# Learned estimates of DFT results for materials that may not exist (not calculations)

BePd on a c-BN(001) substrate | ML-r2SCAN meta-GGA | interface energy per unit area 3.52 J m-2
W on an InGaAs<sub>2</sub>(001) substrate | ML-r2SCAN meta-GGA | interface energy per unit area 1.85 J m-2
HfNi<sub>2</sub>Ga on an InAlAs<sub>2</sub>(001) substrate | ML-r2SCAN meta-GGA | interface energy per unit area 0.55 J m-2
ScIn<sub>3</sub> on an InAlAs<sub>2</sub>(001) substrate | ML-r2SCAN meta-GGA | interface energy per unit area 0.23 J m-2
Pd<sub>2</sub>Ga on a Si(100) substrate, with interfacial Al | ML-r2SCAN meta-GGA | interface energy per unit area 0.42 J m-2
Nb<sub>3</sub>Au on a F-terminated diamond(110) substrate | ML-r2SCAN meta-GGA | interface energy per unit area -2.90 J m-2
SrGe on a c-BN(001) substrate | ML-r2SCAN meta-GGA | interface energy per unit area 3.82 J m-2
ErPt3 on AlN(0001) | ML-r2SCAN meta-GGA | interface energy per unit area 1.73 J m-2
CaPb<sub>3</sub> on an InAlAs<sub>2</sub>(110) substrate | ML-r2SCAN meta-GGA | interface energy per unit area 0.04 J m-2
VPd<sub>3</sub> on an α-Ga<sub>2</sub>O<sub>3</sub>(11-20) substrate | ML-r2SCAN meta-GGA | interface energy per unit area 0.59 J m-2
ZrRu<sub>2</sub> on a Si(100) substrate, with interfacial Bi | ML-r2SCAN meta-GGA | interface energy per unit area 0.07 J m-2
TaRh<sub>3</sub> on a 4H-SiC(000-1) substrate | ML-r2SCAN meta-GGA | interface energy per unit area 0.96 J m-2
Na on an O-terminated diamond(100) substrate | ML-r2SCAN meta-GGA | interface energy per unit area -3.38 J m-2
LaOs<sub>2</sub> on a Ge(111) substrate | ML-r2SCAN meta-GGA | interface energy per unit area -1.01 J m-2
Y<sub>5</sub>Sn<sub>3</sub> on an InGaAs<sub>2</sub>(110) substrate | ML-r2SCAN meta-GGA | interface energy per unit area -1.08 J m-2
NbIr on GaSb(110) | ML-r2SCAN meta-GGA | interface energy per unit area 0.83 J m-2
LaIr<sub>2</sub> on an InAlP<sub>2</sub>(001) substrate | ML-r2SCAN meta-GGA | interface energy per unit area -0.08 J m-2
Y5Si3 on GaN(000-1) | ML-r2SCAN meta-GGA | interface energy per unit area 0.26 J m-2
IrSi on an O-terminated diamond(100) substrate | ML-r2SCAN meta-GGA | interface energy per unit area -1.01 J m-2
MoB on an InAlAs<sub>2</sub>(001) substrate | ML-r2SCAN meta-GGA | interface energy per unit area 1.88 J m-2
Y5Ge3 on ZnO(10-10) | ML-r2SCAN meta-GGA | interface energy per unit area -3.76 J m-2
MnSi on an AlGaSb<sub>2</sub>(110) substrate | ML-r2SCAN meta-GGA | interface energy per unit area 2.00 J m-2
YPb<sub>2</sub> on a CdSe(0001) substrate | ML-r2SCAN meta-GGA | interface energy per unit area -1.11 J m-2
ErBi on an AlGaN<sub>2</sub>(0001) substrate | ML-r2SCAN meta-GGA | interface energy per unit area 0.48 J m-2